Rough figures, taken from calculations and perturbed at random

Within approximate HSE06 hybrid DFT, the Li–Ti complex (LiAl–TiAl) in wurtzite AlN (space group P6₃mc) is found to have a transition level above valence band (+1/0) of 1.08 eV. A Ta-for-Hf substitution (TaHf) in m-HfO₂ was studied in approximate HSE06 hybrid DFT, where its transition level above valence band (0/-1) equals 4.91 eV. A pair made of a vanadium-for-Si substitution and F in an interstitial position in 4H-SiC was studied in approximate HSE06 hybrid DFT, where its transition level above valence band (-1/-2) equals 2.83 eV. The O–O complex (Oᵢ–Oᵢ) in beta-Si₃N₄ was studied in approximate HSE06 hybrid DFT (remark: O_i–O_i(-4) may not be converged; O_i–O_i can rearrange into a lower defect), where its transition level above valence band (-2/-4) equals 3.97 eV. Within approximate HSE06 hybrid DFT, the Sc–Si complex (ScZr–SiZr) in monoclinic ZrO₂ (remark: some electrons of Sc_Zr–Si_Zr(-2) may be the host's own) is found to have a transition level above valence band (-1/-2) of 4.93 eV. Within approximate HSE06 hybrid DFT, the Hf–O complex (Hf_La–Oᵢ) in A-La₂O₃ (remark: the host may rearrange around Hf_La–O_i(-3)) is found to have a transition level above valence band (-1/-3) of 5.46 eV. Within approximate HSE06 hybrid DFT, the La–La complex (LaAl–LaAl) in alpha-Al₂O₃ is found to have a transition level above valence band (+1/0) of 1.22 eV. The As–N complex (AsSi–NO) in quartz (SiO₂) (space group P3₂21) was studied in approximate HSE06 hybrid DFT, where its transition level above valence band (+1/0) equals 1.78 eV. Within approximate HSE06 hybrid DFT, the Be–Li complex (BeGa–LiGa) in hexagonal GaN (remark: the host may rearrange around Be_Ga–Li_Ga(0)) is found to have a transition level above valence band (0/-2) of 0.85 eV.